Within ML-r2SCAN+U+rVV10, rhombohedral Se₃MnBr₈ (space group R3̄m) is found to have a hole eff. mass (ab plane) of 2.92 mₑ.
Within ML-r2SCAN+rVV10, trigonal K₃AgMg₂Cl₈ (space group P3̄m1) is found to have a hole eff. mass (ab plane) of 5.7 mₑ.
Within ML-r2SCAN, NaPb3IrO6 (space group R-3c) is found to have a hole eff. mass (ab plane) of 3.5 mₑ.
Within ML-r2SCAN, tetragonal MgZrNi₂P₂ (space group I4̄2d) is found to have a hole eff. mass (ab plane) of 0.62 mₑ.